# Neural-network predictions for possibly hypothetical materials

ML-HSE run on monoclinic Li4GaSbO6 (C2) finished: predicted bandgap = 5.58 eV
an ML model of a learned potential run on non-crystalline Ga–Ge–Se–S (7 at.% Ga, 15 at.% Ge, 33 at.% Se and 45 at.% S) finished: volumetric mass density = 3.17 g/cc
ML-HSE run on non-crystalline magnesium aluminum tantalum titanium oxide (Al/(Mg+Al+Ta+Ti) = 0.36, Ta/(Mg+Al+Ta+Ti) = 0.2, Ti/(Mg+Al+Ta+Ti) = 0.08) (remark: a learned potential made the glass) finished: predicted E_g including tail states = 4.77 eV
ML-r2SCAN+rVV10 run on amorphous Zn56Sn30In14 oxide (remark: a learned potential made the glass) finished: E_form = -1.67 eV/atom
an ML model of the study of a defect (r2SCAN, against HSE06's band edges) run on cubic In4GeS4 (Pa-3), lanthanum at an interstitial site (La(i)) (remark: further charges may be stable) finished: defect formation energy for a midgap Fermi level, minimized over the allowed atomic chemical potentials = 1.31 eV
ML-r²SCAN run on amorphous Sn71Ti23Zn6 oxide (remark: a learned potential made the glass) finished: low-frequency dielectric constant = 16.5
ML-r2SCAN with HSE06 band edges run on orthorhombic Zn2GeO4 (Imma), oxygen interstitial (O(i)) (remark: further charges may be stable) finished: (0/+1) defect level above the top of the valence band = 0.96 eV
ML-HSE06 on a learned potential's paths run on monoclinic SrTl4O7 (C2/c), interstitial strontium diffusion, ion charge: 2, path: the easiest finished: migration energy = 0.67 eV
ML-r²SCAN run on trigonal ordered AgGa0.5Al1.5 (P-3m1) finished: enthalpy of formation = 0.03 eV/atom
ML-r²SCAN run on non-crystalline tellurium yttrium tantalum oxide (Y/(Te+Y+Ta) = 0.19, Ta/(Te+Y+Ta) = 0.18) (remark: a learned potential made the glass) finished: low-frequency dielectric constant = 18.9
ML-r²SCAN run on tetragonal HgBAlSe4 (I-4), T/K = 300 finished: isotopically pure lattice thermal conductivity = 2.27 W/(m K)
ML-r2SCAN+rVV10 run on monoclinic Si6H16Cl4P2Pb (P2_1/c) finished: electron effective mass m* = 0.92 m_0